Estimated by a model fitted to DFT

PdSi (111) (Pnma) deposited on GaN (110) (F-43m) by ML-predicted r2SCAN+rVV10 (remark: this method failed a lab check: work of separation) -> ideal work of separation 2.42 J/m^2